ML-r²SCAN+rVV10 predicts that orthorhombic MoSe3 (#19) has a mean electron effective mass of 1.04 m_e.
ML-r²SCAN+rVV10 gives BaZrS3 (C2/m) a mean electron effective mass of 0.44 m_e.
ML-r²SCAN+rVV10 predicts that monoclinic Pb8H16Br2O2S2 (#14) has a mean electron effective mass of 0.43 m_e.
ML-r²SCAN gives triclinic Cr4Mo5O17 (#2) a mean electron effective mass of 5.4 m_e.
ML-r²SCAN predicts that Rb2Hg(SnO3)2 (P-1) has a mean electron effective mass of 0.40 m_e.
ML-r²SCAN+rVV10 gives orthorhombic SrLaInS4 (#62) a mean electron effective mass of 0.65 m_e.
ML-r²SCAN gives trigonal Zr4ScHN6 (#156) a mean electron effective mass of 0.77 m_e.
ML-r²SCAN+rVV10 gives H20C24NClO3F2 (Cc) a mean electron effective mass of 10.3 m_e.
ML-r²SCAN+rVV10 gives monoclinic Cs2SiSe4 (#12) a mean electron effective mass of 1.38 m_e.
ML-r²SCAN+rVV10 gives Ba3InSb3 (Cmce) a mean electron effective mass of 0.50 m_e.
ML-r²SCAN+rVV10 predicts that tetragonal KIBr4 (#140) has a mean electron effective mass of 0.87 m_e.
ML-r²SCAN+U predicts that MnSnVO6 (P42nm) has a mean electron effective mass of 3.3 m_e.
ML-r²SCAN+rVV10 predicts that HfZrSn2O6 (P1) has a mean electron effective mass of 0.74 m_e.
ML-r²SCAN+rVV10 predicts that trigonal SbSF (#156) has a mean electron effective mass of 0.38 m_e.
ML-HSE06 with spin-orbit coupling where it matters gives orthorhombic Sn3H7C7N2O3 (#71) a mean electron effective mass of 1.60 m_e.
ML-r²SCAN predicts that monoclinic B4Au14CCl10O7 (#6) has a mean electron effective mass of 0.73 m_e.
ML-r²SCAN+rVV10 predicts that monoclinic SnBr2F10 (#14) has a mean electron effective mass of 2.64 m_e.
ML-r²SCAN predicts that rhombohedral Sr2RhO5 (#146) has a mean electron effective mass of 10.9 m_e.
ML-r²SCAN+rVV10 gives KNa2TlI4 (P2/m) a mean electron effective mass of 0.53 m_e.
ML-r²SCAN gives CaTiF6 (Fm-3m) a mean electron effective mass of 14.5 m_e.
ML-r²SCAN+rVV10 gives tetragonal AgBiTe2 (#115) a mean electron effective mass of 0.189 m_e.
ML-r²SCAN+rVV10 predicts that trigonal CsCaYBr6 (#163) has a mean electron effective mass of 6.9 m_e.
ML-r²SCAN+rVV10 predicts that triclinic C28H22Cl4N2Pt (#2) has a mean electron effective mass of 6.2 m_e.
ML-r²SCAN+rVV10 predicts that rhombohedral CsAg2InCl6 (#146) has a mean electron effective mass of 0.42 m_e.
ML-r²SCAN+U gives rhombohedral BiFe(GaO3)2 (#148) a mean electron effective mass of 13.7 m_e.
ML-r²SCAN+rVV10 gives monoclinic Cs2PuBr4Cl2 (#12) a mean electron effective mass of 18.1 m_e.
ML-r²SCAN predicts that rhombohedral Na4PaU3N8 (#166) has a mean electron effective mass of 8.0 m_e.
ML-r²SCAN+rVV10 gives monoclinic ErAlS3 (#12) a mean electron effective mass of 0.60 m_e.
ML-r²SCAN+U gives orthorhombic CeInO3 (#62) a mean electron effective mass of 0.53 m_e.
ML-r²SCAN predicts that monoclinic K4As2O7 (#12) has a mean electron effective mass of 0.52 m_e.
ML-r²SCAN+U+rVV10 gives tetragonal LiCsMnBr4 (#82) a mean electron effective mass of 3.2 m_e.
ML-r²SCAN gives triclinic Sr7Zn3Ni2Bi3H11 (#1) a mean electron effective mass of 0.82 m_e.